According to ML-DFT-r2SCAN, TaNi4Pd (F-43m) has a paramagnetic Curie temperature θ$_p$ of 80 K. At the ML-r²SCAN+rVV10 level, amorphous B12Se36Te52 (remark: a learned potential made the glass) shows a mean coordination number ⟨r⟩ of 2.4. According to ML-DFT-r2SCAN, a (10$\bar{1}$1)-oriented surface of AtBiCa$_2$ (P6$_3$/mmc) (from the bulk band edges) has an electron affinity of 2.46 eV. At the ML-r²SCAN shifted to the HSE06 gap level, AlCsH$_6$Na$_2$ (Pnnm) shows a refractive index extrapolated to infinite wavelength of 1.74. At the ML-DFT-r2SCAN level, AuCa$_2$Na$_3$O$_6$ (C2/m) (at 300 kelvin) shows a volumetric specific heat at constant volume of 2.68 MJ/(m³ K). At the ML-DFT-r2SCAN level, C$_2$Ga$_3$Li$_6$N (Pmma) shows a speed of sound (transverse waves) of 3.94 km/s. According to ML-r²SCAN+rVV10, AlSiTe (R$\bar{3}$m) has an ab-plane hole mass of 1.07 m_e. According to ML-DFT-r2SCAN, As$_3$Ca$_4$Eu$_3$In$_3$Sc$_5$ (P6$_3$/mcm) has a N(E$_F$) of 0.432 per eV per atom. According to ML-DFT-r2SCAN, InTaZn$_2$ (P4/mmm) has a smallest principal Drude plasma energy ħω_p of 4.50 eV. At the ML-r²SCAN+rVV10 level, Br$_5$KPu (C2/c) shows a magnetic moment of 0.253 μ_B/atom. At the ML-r²SCAN+rVV10 shifted to the HSE06 gap level, F$_8$HfZn$_2$ (C2/m) shows a refractive index extrapolated to infinite wavelength of 1.515. According to ML-DFT-r2SCAN, Ca2BiScO6 (P21/c) (at 300 K) has a heat-capacity-weighted anharmonic linewidth-to-frequency ratio in percent of 2.75.